Estimated by a model fitted to DFT

| Compound | Space group | System | Functional | Remark | Result |
|---|---|---|---|---|---|
| wurtzite GaN | - | In_Ga-Si_N pair | estimated HSE06 | shallow levels aren't counted | transition level for +1/0 relative to the VBM 1.15 eV |
| HfZrO4 | Pc | Al at a site normally held by Zr and the Zr vacancy side by side, an ordered alloy | estimated HSE06 | shallow levels aren't counted | thermodynamic charge transition level (-1/-3) from the valence band 1.84 eV |
| monoclinic ZrO2 | - | S replacing an O atom next to a Ti atom occupying a Zr site | estimated HSE06 | shallow levels aren't counted | (0/-1) level measured from the valence band maximum 3.76 eV |
| c-Si | - | Cu_i defect with a single Si vacancy as its nearest neighbour | ML-predicted HSE06 | shallow levels aren't counted | ε(+1/0) above the valence band maximum 0.23 eV |
| α-quartz SiO2 | - | vacancy on the O site paired with a Na atom at an interstitial site | ML-estimated HSE06 | shallow levels aren't counted | (+1/0) level measured from the valence band maximum 6.03 eV |
| wurtzite AlN | P63mc | As_N-V_N complex | ML-HSE06 | shallow levels aren't counted | +2/+1 thermodynamic level (from VBM) 1.09 eV |
| 4H-SiC | P63mc | complex of Be at a Si site and substitutional Sb on the C sublattice | surrogate HSE06 | shallow levels aren't counted | position of the +1/0 level above the VBM 0.65 eV |
| HfO2 | Pca21 | complex of rhenium on the hafnium site and substitutional silicon on the hafnium sublattice | surrogate HSE06 | shallow levels aren't counted | transition level above valence band (+4/+3) 0.27 eV |
| zinc-blende InP | - | complex of Zn in place of one In atom and a Cl interstitial | ML-HSE06 | shallow levels aren't counted | E(0/-2) − E_VBM 1.27 eV |
| bixbyite Sc2O3 | - | Mo on the Sc sublattice as a nearest neighbour of interstitial Li | estimated HSE06 | shallow levels aren't counted | transition level above valence band (+3/+2) 2.34 eV |
| MgO | Fm-3m | Ni_i defect in the first coordination shell of F on the O sublattice | surrogate HSE06 | shallow levels aren't counted | ε(+2/+1) referenced to the valence band edge 3.42 eV |
| zinc-blende Si₀.₅Ge₀.₅ | No. 216 | missing Ge atom next to vanadium at an interstitial site, an ordered alloy | ML-estimated HSE06 | shallow levels aren't counted | (+/0) level relative to the valence band maximum 0.15 eV |
| zircon, ZrSiO4 | - | C on Zr's site next to Mn on Si's site | surrogate HSE06 | shallow levels aren't counted | E(+2/+1) − E_VBM 0.62 eV |
| α-Al2O3 | - | Zn substituting for Al in the first coordination shell of an interstitial Na atom | estimated HSE06 | shallow levels aren't counted | transition level for +2/+1 relative to the VBM 0.21 eV |
| tetragonal SrTiO3 | I4/mcm | complex of aluminum substituting for titanium and substitutional zirconium on the titanium sublattice | estimated HSE06 | shallow levels aren't counted | transition level above valence band (+1/-1) 0.43 eV |
| rutile (TiO2) | - | interstitial Fe beside Mo at a Ti site | ML-HSE06 | shallow levels aren't counted | transition level above valence band (+3/+2) 2.18 eV |
| zinc-blende AlAs | F-43m | V_Al-F_i pair | ML-estimated HSE06 | shallow levels aren't counted | E(0/-1) − E_VBM 1 eV |
| zinc-blende GaSb | - | Na occupying one Ga site next to one Ag atom in place of a host Ga atom | surrogate HSE06 | shallow levels aren't counted | thermodynamic charge transition level (-1/-2) from the valence band 0.22 eV |
| cubic CaF2 | - | substitutional W on the Ca site adjacent to the O-on-F substitution | ML-predicted HSE06 | shallow levels aren't counted | transition level above valence band (0/-1) 7.38 eV |
| zinc-blende GaP | - | Sr at a site normally held by Ga in the first coordination shell of Mg on the Ga sublattice | ML-estimated HSE06 | shallow levels aren't counted | -1/-2 level relative to the VBM 0.71 eV |
| zinc-blende ZnSe | - | interstitial Mn atom paired with the Cl-on-Se substitution at nearest-neighbour distance | ML-predicted HSE06 | shallow levels aren't counted | transition level above valence band (+1/0) 1.94 eV |
| wurtzite BeO | - | La on Be's site next to interstitial Ni | estimated HSE06 | shallow levels aren't counted | -1/-3 level, VBM-referenced 9.16 eV |
| hexagonal BN | - | Fe_i-Li_i pair | ML-predicted HSE06 | shallow levels aren't counted | transition level above valence band (+1/0) 3.99 eV |
| rhombohedral perovskite LaAlO3 | - | Cd_La-Sn_Al complex | ML-estimated HSE06 | shallow levels aren't counted | (+1/0) level measured from the valence band maximum 0.37 eV |
| bulk 2H-MoS2 | - | one Cu atom in an interstitial position in the first coordination shell of an extra Fe atom between lattice sites | ML-estimated HSE06 | shallow levels aren't counted | +1/0 level, VBM-referenced 1.19 eV |
| wurtzite ZnO | - | complex of P replacing a Zn atom and a H interstitial | surrogate HSE06 | shallow levels aren't counted | +2/0 charge-state transition energy above the VBM 2.48 eV |